Values estimated by a neural network (not first-principles results).

Task: estimate the ML-r2SCAN+U+rVV10 result for monoclinic WTiSF6 [No. 5].
Answer: estimated electronic band gap 1.25 eV